crystal  symmetry  theory  remark  result
Yb2Ga10Po2Bi3Te3  No. 161  ML-r²SCAN+rVV10, from the Fermi surface  -  average plasma frequency 0.81 eV
Cu3Au (111) in contact with YLF (112)  -  ML-r²SCAN+rVV10  this method failed a lab check  work of separation 0.44 J m-2
Ti3Nb8Cr9Mo4  No. 119  ML-DFT (r2SCAN)  -  E_form 0.06 eV/atom
KTa0.75Nb0.25O3–strontium zirconate heterointerface on SrTiO3(001)  -  an ML model of a dielectric-dependent hybrid + SOC  this method failed a lab check  valence-band edge of KTa0.75Nb0.25O3 above that of SrZrO3 0.19 eV